Properties predicted by machine learning (not first-principles results):

When the (110) face of LaPt3B (P4mm) is calculated with ML-RPBE, the adsorption energy of atomic sulfur at the GGA-RPBE level is -1.73 eV.
When the (0001) face of Mg3Cu4Ge2 (P-62m) is calculated with ML-RPBE, the adsorption energy of atomic hydrogen at the GGA-RPBE level is -0.22 eV.
We ran ML-RPBE on the (100) face of Fr2U3S6 (C2/m) and found that its adsorption energy of atomic hydrogen at the GGA-RPBE level is 0.29 eV.
When the (001) face of LiRh2Al2 (P4/nmm) is calculated with an ML model of the study of adsorption in HSE06+D4 (starting from r2SCAN's structures), the H* adsorption energy ΔE_ads (hybrid DFT, HSE06+D4) is -0.62 eV.
When the (112) face of Na3Cr7O12 (C2/m) is calculated with ML-RPBE, the adsorption energy of atomic hydrogen at the GGA-RPBE level is -0.27 eV.
When the (10-2) surface of Ba3Be2O5 (P21/c) is calculated with ML-RPBE, the adsorption energy of atomic hydrogen at the GGA-RPBE level is 0.44 eV.
We ran an ML model of the study of adsorption in HSE06 (starting from r2SCAN's structures) on the (01-1) face of Bi2ZnFe2O8(OH)2 (P1) and found that its ΔE_F* (HSE06) is 0.97 eV.
When the (10-11) face of Ti3ReSiTc2Ge2 (P-62m) is calculated with ML-RPBE, the adsorption energy of atomic chlorine at the GGA-RPBE level is -2.05 eV.
We ran an ML model of the study of adsorption in HSE06 (starting from r2SCAN+rVV10's structures) on the (111) face of SrYSn6 (P4/mmm) and found that its ΔE_S* (HSE06) is -0.96 eV.
When the (3-10) face of C6H11I3N2 (P-1) is calculated with ML-RPBE, the adsorption energy of OH calculated with the RPBE functional is 0.91 eV.
We ran ML-RPBE on the (10-11) face of Ag3S4 (R-3) and found that its adsorption energy of atomic hydrogen at the GGA-RPBE level is -0.13 eV.
We ran ML-DFT (r2SCAN) on the (011) face of Ca3PdN (Pnma) and found that its F adsorption energy (r2SCAN) is -3.19 eV.
When the (010) face of Zr2Be2Rh (Cmmm) is calculated with an ML model of the study of adsorption in HSE06 (starting from r2SCAN+rVV10's structures), the ΔE_S* (HSE06) is -3.60 eV.
When the (001) face of Fe4Sb2O9 (Pbam) is calculated with ML-DFT (r2SCAN), the H adsorption energy (r2SCAN) is -0.44 eV.
We ran an ML model of the study of adsorption in HSE06+D4 (starting from r2SCAN's structures) on the (110) face of MoSnOsO6 (P4_2nm) and found that its E_ads of CO (HSE06+D4) is -2.04 eV.
When the (101) face of TiAl8GeTe4Au3 (P-42m) is calculated with ML-RPBE, the adsorption energy of atomic nitrogen at the GGA-RPBE level is -0.70 eV.
We ran ML-DFT (r2SCAN) on the (001) face of SrCa2Fe12Ge18 (I-42m) and found that its H adsorption energy (r2SCAN) is -0.47 eV.
We ran an ML model of the study of adsorption in HSE06+D4 (starting from r2SCAN's structures) on the (20-1) face of SmV5C4 (C2/m) and found that its O* adsorption energy ΔE_ads (hybrid DFT, HSE06+D4) is -2.51 eV.
We ran an ML model of the study of adsorption in HSE06 (starting from r2SCAN's structures) on the (0001) face of W2CBi2 (R-3m) and found that its ΔE_O* (HSE06) is 2.14 eV.
When the (100) surface of Ag3Ge2Te4 (C2/c) is calculated with ML-RPBE, the adsorption energy of atomic hydrogen at the GGA-RPBE level is 0.37 eV.
We ran ML-DFT (r2SCAN) on the (01-18) face of BiSbSe3 (R3m) and found that its CO adsorption energy (r2SCAN) is -0.17 eV.
When the (100) face of ScNi3C (Pm-3m) is calculated with ML-DFT (r2SCAN), the H adsorption energy (r2SCAN) is -0.84 eV.
We ran ML-RPBE on the (10-11) face of La3Ti8N16 (P3m1) and found that its adsorption energy of atomic hydrogen at the GGA-RPBE level is -1.17 eV.
We ran ML-RPBE on the (001) face of CaNi5Si2 (I4/mmm) and found that its adsorption energy of atomic nitrogen at the GGA-RPBE level is -0.39 eV.